Estimated by a model fitted to DFT

## interface between AgMg(110) and Al-ended aluminium diboride-structured AlB$_2$(0001)
ML-predicted r²SCAN+rVV10 results
remark: this method has passed no lab check, and failed one on pairs that react
work of separation: 1.94 J/m²

## Fm-3m Ir(100) on Fm-3m K2S(110)
ML-predicted r²SCAN+rVV10 results
remark: this method failed a lab check: work of separation
work of separation: 1.35 J/m²

## Ir(100) (Fm$\bar{3}$m)/Ni$_3$S$_2$(10$\bar{1}$1) (R32) stack
ML-predicted r²SCAN+rVV10 results
work of separation: 3.14 J/m²

## HfO$_2$(100) (P4$_2$/nmc)/NiSi$_3$P$_4$(100) (I$\bar{4}$2m) stack
ML-predicted r²SCAN+rVV10 results
work of separation: 0.75 J/m²

## Th(111) (Fm$\bar{3}$m)/AuSn(10$\bar{1}$0) (P6$_3$/mmc) stack
ML-predicted r²SCAN+rVV10 results
work of separation: 2.41 J/m²

## NbRuSb(110) (F$\bar{4}$3m)/ThSe$_2$(101) (Pnma) stack
ML-predicted r²SCAN+rVV10 results
work of separation: 1.33 J/m²

## Ge(110) (Fd$\bar{3}$m)/ZrGeTe$_4$(010) (Cmc2$_1$) stack
ML-predicted r²SCAN+rVV10 results
work of separation: 0.64 J/m²

## TaMoN(001) (P4/nmm)/Ba$_2$CaWO$_6$(001) (I4/m) stack
ML-predicted r²SCAN+rVV10 results
remark: this method failed a lab check: work of separation
work of separation: 1.97 J/m²

## KI(100) (Fm$\bar{3}$m)/Cu$_3$VSe$_4$(100) (P$\bar{4}$3m) stack
ML-predicted r²SCAN+rVV10 results
work of separation: 0.5 J/m²

## AuBr(001) (P4$_2$/ncm)/AgCoO$_2$(10$\bar{1}$0) (P6$_3$/mmc) stack
ML-predicted r²SCAN+rVV10 results
work of separation: 0.3 J/m²

## Ag(100) (Fm$\bar{3}$m)/Nb$_3$Si(100) (P4$_2$/n) stack
ML-predicted r²SCAN+rVV10 results
work of separation: 2.54 J/m²

## PbTiO$_3$(100) (Pm$\bar{3}$m)/WSe$_2$(0001) (P6$_3$/mmc) stack
ML-predicted r²SCAN+rVV10 results
work of separation: 0.53 J/m²

## NdMg$_2$(111) (Fd$\bar{3}$m)/Rh(111) (Fm$\bar{3}$m) stack
ML-predicted r²SCAN+rVV10 results
work of separation: 3.86 J/m²

## TiN(100) (Fm$\bar{3}$m)/Sr$_2$PdO$_3$(001) (Immm) stack
ML-predicted r²SCAN+rVV10 results
remark: this method failed a lab check: work of separation
work of separation: 0.99 J/m²

## Ag$_2$BaS$_2$(10$\bar{1}$1) (P$\bar{3}$m1)/KLaO$_2$(10$\bar{1}$4) (R$\bar{3}$m) stack
ML-predicted r²SCAN+rVV10 results
work of separation: 0.51 J/m²

## P63/mmc Ti2GaN(10-11) on Pm-3m ScRh3(100)
ML-predicted r²SCAN+rVV10 results
work of separation: 4.33 J/m²

## ZrGe$_2$(010) (Cmcm)/ZnS(100) (F$\bar{4}$3m) stack
ML-predicted r²SCAN+rVV10 results
remark: this method failed a lab check: work of separation
work of separation: 1.8 J/m²

## TiTe$_2$(0001) (P$\bar{3}$m1)/Li$_2$ZrF$_6$(10$\bar{1}$0) (P$\bar{3}$1m) stack
ML-predicted r²SCAN+rVV10 results
remark: this method failed a lab check: work of separation
work of separation: 0.17 J/m²

## barium nickelate (11-20)/thallium bismuth telluride (10-14)
ML-predicted r²SCAN+rVV10 results
work of separation: 0.8 J/m²

## interface between Hf(0001) and rock salt-structured KCl(001)
ML-predicted r²SCAN+rVV10 results
remark: this method failed a lab check: a work of adhesion's change between two substrates
work of separation: 0.53 J/m²

## Sm$_2$O$_2$S(01$\bar{1}$1) (P$\bar{3}$m1)/CsS(011) (Immm) stack
ML-predicted r²SCAN+rVV10 results
work of separation: 0.32 J/m²

## Hf(0001) (P6$_3$/mmc)/Ru(10$\bar{1}$0) (P6$_3$/mmc) stack
ML-predicted r²SCAN+rVV10 results
work of separation: 5.95 J/m²

## CoSn$_2$(101) (I4/mcm)/AlNbO$_4$(110) (C2/m) stack
ML-predicted r²SCAN+rVV10 results
remark: this method failed a lab check: work of separation
work of separation: 0.56 J/m²

## P-3m1 SiTe2(01-11) on P6/mmm HfB2(10-11)
ML-predicted r²SCAN+rVV10 results
work of separation: 1.87 J/m²

## interface between Hf(0001) and rhombohedral trifluoride-structured AlF$_3$(11$\bar{2}$0)
ML-predicted r²SCAN+rVV10 results
remark: this method failed a lab check: a work of adhesion's change between two substrates
work of separation: 1.13 J/m²

## Ti$_5$Si$_3$(10$\bar{1}$0) (P6$_3$/mcm)/LaPb$_3$(100) (Pm$\bar{3}$m) stack
ML-predicted r²SCAN+rVV10 results
work of separation: 2.36 J/m²

## Pm-3m MgAu(100) on Pnma GeSe(100)
ML-predicted r²SCAN+rVV10 results
remark: this method failed a lab check: work of separation
work of separation: 1.02 J/m²

## Ti$_3$AlC(100) (Pm$\bar{3}$m)/AuSn$_4$(010) (Ccce) stack
ML-predicted r²SCAN+rVV10 results
work of separation: 2.31 J/m²

## AlTi$_4$N$_3$(0001) (P6$_3$/mmc)/Ti$_3$Ge(110) (I$\bar{4}$) stack
ML-predicted r²SCAN+rVV10 results
work of separation: 4.03 J/m²

## TiB(001) (Pnma)/FeGa$_3$(001) (P4$_2$/mnm) stack
ML-predicted r²SCAN+rVV10 results
remark: this method failed a lab check: work of separation
work of separation: 3.77 J/m²

## P63/mmc Co(0001) on Pnma GeSe(100)
ML-predicted r²SCAN+rVV10 results
remark: this method failed a lab check: work of separation
work of separation: 1.61 J/m²

## W(100) (Im$\bar{3}$m)/SnTe(100) (Fm$\bar{3}$m) stack
ML-predicted r²SCAN+rVV10 results
remark: this method failed a lab check: work of separation
work of separation: 3 J/m²